a film of orthorhombic FeAl₃Si₂(110) on cubic BaSnO₃(110) was studied in ML-r²SCAN+rVV10 (remark: this method failed a lab check), where its separation work equals 2.74 J/m2.

AuScSnSeS₂ (Cmcm) was studied in ML-DFT (r2SCAN), where its static k value equals 49.1.

Al(BrO₃)₃ (P6₃) was studied in ML-hybrid DFT (HSE06), where its clamped-ion dielectric permittivity ε(∞) equals 2.96.

Within ML-DFT (r2SCAN), Ni4Se3Te (Pmn21) is found to have an E_form of -0.24 eV/atom.

bilayer InSiSe₃ was studied in ML-r²SCAN+rVV10 (remark: this method failed a lab check), where its interfacial work of separation equals 0.251 J/m2.

Within ML-DFT (r2SCAN), melt-quenched amorphous 76.3HfO₂·20.6ZrO₂·3.1Y₂O₃ (remark: a learned potential made the glass) is found to have a static dielectric constant ε0 of 20.3.

melt-quenched amorphous 83.7SiO₂·16.3La₂O₃ was studied in ML-DFT (r2SCAN) (remark: a learned potential made the glass), where its formation energy equals -3.14 eV/atom.

Within ML-DFT (r2SCAN), the Ni₃Au–a-ZrO₂ interface (remark: a learned potential made the glass; this method failed a lab check) is found to have a WF_eff of 4.46 eV.

Within ML-r²SCAN with HSE06 band edges, MoPt2Si3 on AlN(10-10) (remark: this method failed a lab check) is found to have a ΦBn of 2.49 eV.

ZnO/Al0.9375Ga0.0625N on GaN(0001) was studied in ML-HSE06+SOC (remark: this method failed a lab check), where its CBO (second layer − the first layer) equals 1.60 eV.

Within ML-DFT (r2SCAN), Y₃SiS₂(010) surface (Immm) is found to have a γ_surf of 0.76 J/m2.

Within ML-hybrid DFT (HSE06), I on Te's site in Ag2CdGeTeSe3 (Cm) (remark: further charges may be stable) is found to have a (1+/0) donor level above the valence band of 0.69 eV.